Output of a DFT surrogate for real and hypothetical materials (not calculations).

[ML-DFT-r2SCAN] hexagonal Al3MnZr2 (space group P63/mmc, No. 194), paired Al-on-Mn and Mn-on-Al antisites, charge: 0: energy to exchange two nearby atoms = 0.49 eV
[ML-DFT-r2SCAN] monoclinic Ag2CaSr4 (space group P21/m, No. 11), paired Ca-on-Ag and Ag-on-Ca antisites, charge: 0: energy to exchange two nearby atoms = 0.83 eV
[ML-DFT-r2SCAN] cubic Co6In4V3Al2 (space group Fd-3m, No. 227), paired Co-on-V and V-on-Co antisites, charge: 0: energy to exchange two nearby atoms = 0.71 eV
[ML-DFT-r2SCAN] Ba2Nb2O7 (space group Cmc21), Nb and Ba on each other's sites, charge: 0: energy to exchange two nearby atoms = 4.06 eV
[ML-DFT-r2SCAN] tetragonal Li6TiO8S (space group I41/amd, No. 141), paired Li-on-Ti and Ti-on-Li antisites, charge: 0: energy to exchange two nearby atoms = 2.52 eV
[ML-r2SCAN+rVV10] Mg5CrS6 (space group C2/m), Cr and Mg on each other's sites, charge: 0: energy to exchange two nearby atoms = 0.56 eV
[ML-DFT-r2SCAN] LaCu4GeP2 (space group P4/nmm), Cu and Ge on each other's sites, charge: 0: energy to exchange two nearby atoms = 1.56 eV
[ML-r2SCAN+U] monoclinic VNbO4 (space group C2/m, No. 12), paired Nb-on-V and V-on-Nb antisites, charge: 0: energy to exchange two nearby atoms = 0.36 eV
[ML-DFT-r2SCAN] tetragonal Si2ScAs (space group I-42d, No. 122), paired As-on-Si and Si-on-As antisites, charge: 0: energy to exchange two nearby atoms = 0.75 eV
[ML-r2SCAN+U] triclinic VBa2O5 (space group P1, No. 1), paired Ba-on-V and V-on-Ba antisites, charge: 0: energy to exchange two nearby atoms = 4.57 eV
[ML-DFT-r2SCAN] Mo2O3 (space group P21/m), Mo and O on each other's sites, charge: 0: energy to exchange two nearby atoms = 9.19 eV
[ML-DFT-r2SCAN] monoclinic NbAlSrO5 (space group C2/c, No. 15), paired Al-on-Nb and Nb-on-Al antisites, charge: 0: energy to exchange two nearby atoms = 1.27 eV
[ML-DFT-r2SCAN] CuAu-type InAgS2, paired Ag-on-In and In-on-Ag antisites, charge: 0: energy to exchange two nearby atoms = 0.98 eV
[ML-DFT-r2SCAN] orthorhombic CrZrS (space group Pnma, No. 62), paired Cr-on-Zr and Zr-on-Cr antisites, charge: 0: energy to exchange two nearby atoms = 2.56 eV
[ML-DFT-r2SCAN] rhombohedral IrBiCl6 (space group R-3, No. 148), paired Ir-on-Bi and Bi-on-Ir antisites, charge: 0: energy to exchange two nearby atoms = 1.96 eV
[ML-DFT-r2SCAN] tetragonal CuRh2Sc (space group P4/mmm, No. 123), paired Cu-on-Sc and Sc-on-Cu antisites, charge: 0: energy to exchange two nearby atoms = 0.85 eV
[ML-DFT-r2SCAN] tetragonal MgC2 (space group P42/mnm, No. 136), paired C-on-Mg and Mg-on-C antisites, charge: 0: energy to exchange two nearby atoms = 5.05 eV
[ML-DFT-r2SCAN] orthorhombic ordered Hf0.5Ti0.5Mn2Rh9 (space group I212121, No. 24), paired Hf-on-Mn and Mn-on-Hf antisites, charge: 0: energy to exchange two nearby atoms = -0.13 eV
[ML-r2SCAN+rVV10] Si8Co3BiSe4 (space group R-3m), Co and Bi on each other's sites, charge: 0: energy to exchange two nearby atoms = 3.21 eV
[ML-DFT-r2SCAN] Ac2CrO6 (space group C2/c), Cr and Ac on each other's sites, charge: 0: energy to exchange two nearby atoms = 5.64 eV
[ML-DFT-r2SCAN] CuSnRh4Se8 (space group F-43m), Cu and Sn on each other's sites, charge: 0: energy to exchange two nearby atoms = 0.70 eV
[ML-DFT-r2SCAN] trigonal Bi4Mg5Dy (space group P-3m1, No. 164), paired Mg-on-Dy and Dy-on-Mg antisites, charge: 0: energy to exchange two nearby atoms = 0.59 eV
[ML-DFT-r2SCAN] orthorhombic AlSi4C4N (space group Pmc21, No. 26), paired Al-on-Si and Si-on-Al antisites, charge: 0: energy to exchange two nearby atoms = 0.11 eV
[ML-DFT-r2SCAN] MgVF6 (space group P-1), Mg and V on each other's sites, charge: 0: energy to exchange two nearby atoms = 1.99 eV